# Machine-learning estimates for possibly hypothetical materials (not calculations)

crystal & space group & case & functional & remark & result \\
\hline
a-Ti$_{0.6}$Ca$_{0.4}$O$_{1.6}$/4H-SiC & - & - & ML-r2SCAN with hybrid band edges & a learned potential made the glass; this method failed a lab check & conduction band offset (barrier for electrons) -0.27 eV \\
BaGa$_{2}$Ge$_{2}$O$_{8}$ & P2$_{1}$/c & Ga-site Al & ML-r2SCAN with HSE06 band edges & further charges may be stable & charge-state transition level (0/-1) referenced to the VBM 5.55 eV \\
CeHf2H4 & Fd-3m & - & ML-DFT-r2SCAN & - & predicted band gap 0.00 eV \\
Ca6Sn2PbSe9 & Pmmm & - & ML-r2SCAN+rVV10 & - & bulk elastic modulus 54 GPa \\
Cs$_{6}$AlGaSn$_{2}$Bi$_{6}$(10$\bar{2}$) & P1 & - & ML-RPBE & - & E$_{ads}$(Cl) from RPBE -1.39 eV \\
monolayer MoS2 on Co(0001) & - & - & ML-r2SCAN+rVV10 & - & unrelaxed W$_{sep}$ 1.32 J m-2 \\
lanthanum yttrium selenide LaY$_{4}$Se$_{6}$ & Cmcm & - & ML-r2SCAN+rVV10 & - & bulk elastic modulus 72 GPa \\
lutetium rhodium molybdenum oxide Lu$_{17}$Rh$_{6}$MoO$_{36}$ & P2 & - & ML-PBE0 & - & formation energy from the elements -2.93 eV per atom \\